These calculated values have been blurred a little, so none is exact

Hf0.5Zr0.5O2 in hafnia's polar orthorhombic form, with Hf and Zr in alternate (001) planes, nearest-neighbour pair of the H_i defect and the Ta_Hf substitutional defect
functional: approximate HSE06
binding energy for all-neutral constituents: 2.16 eV